# Approximate values from a learned model for known or invented materials

| crystal | theory | Schottky barrier height for electrons [eV] |
|---|---|---|
| KBr(110) (rock salt structure)/Mg(0001) interface | ML-r2SCAN+rVV10 with HSE06 band edges | 1.89 |
| Mg-ended KMgF₃(001) (cubic perovskite structure)/Au(001) interface | ML-r2SCAN+rVV10 with HSE06 band edges | 5.30 |
| HfGeO₄(112) (scheelite structure)/TiAl(101) interface | ML-r2SCAN+rVV10 with HSE06 band edges | 2.08 |
| Y₂Si₂O₇(111) (thortveitite structure)/Hf(0001) interface | ML-r2SCAN+rVV10 with HSE06 band edges | 1.69 |
| Si-ended La₂SiO₅(010) (X1 oxyorthosilicate structure)/Ag(001) interface | ML-r2SCAN+rVV10 with HSE06 band edges | 2.30 |
| Pt(111) on Y2Si2O7(111) (thortveitite structure) | ML-r2SCAN+rVV10 with HSE06 band edges | 3.35 |
| BaO-ended BaZrO₃(001) (cubic perovskite structure)/Pt(111) interface | ML-r2SCAN+rVV10 with HSE06 band edges | 2.58 |
| Y₂O₃(110) (bixbyite structure)/Hf(0001) interface | ML-r2SCAN+rVV10 with HSE06 band edges | 1.30 |
| LaPO₄(001) (monazite structure)/Rh(001) interface | ML-r2SCAN+rVV10 with HSE06 band edges | 3.69 |
| SrHfO₃(001) (orthorhombic perovskite structure)/Cu₃Au(111) interface | ML-r2SCAN+rVV10 with HSE06 band edges | 2.31 |
| Ti(0001) on Pb-ended PbTiO3(100) (tetragonal perovskite structure) | ML-r2SCAN+rVV10 with HSE06 band edges | 0.53 |
| BeAl₂O₄(101) (olivine structure)/CuPd(110) interface | ML-r2SCAN+rVV10 with HSE06 band edges | 5.03 |
| Pd(111) on TiO2(001) (anatase structure) | ML-r2SCAN+rVV10 with HSE06 band edges | 0.67 |
| Ti-ended CaTiO₃(010) (orthorhombic perovskite structure)/Pd(001) interface | ML-r2SCAN+rVV10 with HSE06 band edges | 1.00 |
| YAlO₃(001) (orthorhombic perovskite structure)/In(101) interface | ML-r2SCAN+rVV10 with HSE06 band edges | 3.24 |
| Bi(0001) on LaInO3(010) (orthorhombic perovskite structure) | ML-r2SCAN+rVV10 with HSE06 band edges | 1.57 |